At the ML-HSE06 level, cadmium telluride (CdTe) [F-43m, No. 216] shows an electronic contribution to the dielectric constant of 7.11.
According to ML-r²SCAN, the neutral platinum vacancy in ScTaPt2 [Amm2, No. 38] (Pt-rich) has a formation enthalpy of 3.01 eV.
At the ML-r²SCAN level, Mg4ScNi2SbP2O6 [I4/m, No. 87] (remark: without LO-TO splitting) shows a highest-frequency Γ mode without LO–TO splitting of 693 1/cm.
At the ML-r2SCAN+rVV10 level, a tetragonal Ba2ZnN2 (110)/tetragonal BaTiO3 (110) junction (remark: this method failed a lab check) shows an interfacial work of separation of 1.01 J/m².
At the ML-r²SCAN level, the Rb2CdTiO4 (010) surface [Pmn21, No. 31] shows an ionisation energy of 4.01 eV.
At the ML-HSE06 level, As on Al's site in GaAl3As4 [P-43m] (remark: further charges may be stable) shows an E(−1/0) - E_VBM of 2.01 eV.
According to ML-r²SCAN, Cs3Y2US6 [C2/m, No. 12] has a bulk resistivity at room temperature of 69 μΩ·cm.
At the ML-r²SCAN level, Ta2NbMg8 [C2/m] shows an ω_p of 2.91 eV.